Within ML-r2SCAN+rVV10, amorphous tantalum silicon niobium oxide (Ta₀.₉₂Si₀.₀₄Nb₀.₀₄O₂.₄₈) (remark: a learned potential made the glass) is found to have a mass density of 7.1 g/cc.
amorphous Sb21As6Te54S19 was studied in ML-r2SCAN+rVV10 (remark: a learned potential made the glass), where its mass density equals 5.3 g/cc.
Within ML-r2SCAN+rVV10, amorphous Se-Ga-Ta (24 at.% Ga and 7 at.% Ta, balance Se) (remark: a learned potential made the glass) is found to have a mass density of 5.0 g/cc.
amorphous Fe-P-Co (15 at.% P and 9 at.% Co, balance Fe) was studied in ML-r2SCAN (remark: a learned potential made the glass), where its mass density equals 7.4 g/cc.
amorphous tungsten aluminum barium oxide (Al/(W+Al+Ba) = 0.29, Ba/(W+Al+Ba) = 0.04) was studied in ML-r2SCAN+rVV10 (remark: a learned potential made the glass), where its mass density equals 5.0 g/cc.
amorphous As-Se-Ge-Sb (31 at.% Se, 21 at.% Ge and 15 at.% Sb, balance As) was studied in ML-r2SCAN+rVV10 (remark: a learned potential made the glass), where its mass density equals 5.0 g/cc.
Within ML-r2SCAN, amorphous Ni48La52 (remark: a learned potential made the glass) is found to have a mass density of 7.1 g/cc.
Within ML-r2SCAN+rVV10, amorphous Si65In22Al13 oxide (remark: a learned potential made the glass) is found to have a mass density of 3.3 g/cc.